Surrogate-model predictions

## Mo(110) on YAlO3(100) (orthorhombic perovskite structure)
ML-predicted r2SCAN+rVV10 results
remark: this method failed a lab check: a work of adhesion's change between two substrates
interfacial work of separation: 1.86 J m⁻²

## Ce(111) on rock salt-type HfN(001)
ML-predicted r2SCAN+rVV10 results
remark: this method has passed no lab check, and failed one on pairs that react
interfacial work of separation: 2.63 J m⁻²

## RbNdS2(10-14)/ferroelectric orthorhombic HfO2(110)
ML-predicted r2SCAN+rVV10 results
interfacial work of separation: 1.08 J m⁻²

## Li(100)/rhombohedral Al2O3(0001)
ML-predicted r2SCAN+rVV10 results
remark: this method failed a lab check: work of separation
interfacial work of separation: 2.17 J m⁻²

## CaZn2As2(10-11)/AlGaAs2(001) [zincblende (100)]
ML-predicted r2SCAN+rVV10 results
interfacial work of separation: 0.83 J m⁻²

## I4/mmm WSi2(101) on Pnma BaCu2Se2(001)
ML-predicted r2SCAN+rVV10 results
remark: this method failed a lab check: work of separation
interfacial work of separation: 2.08 J m⁻²

## Pt(111) on Ta2O5(110) (B-type pentoxide structure)
ML-predicted r2SCAN+rVV10 results
remark: this method failed a lab check: a work of adhesion's change between two substrates
interfacial work of separation: 1.17 J m⁻²

## Be(0001)/CuPN2(100)
ML-predicted r2SCAN+rVV10 results
remark: this method failed a lab check: work of separation
interfacial work of separation: 2.5 J m⁻²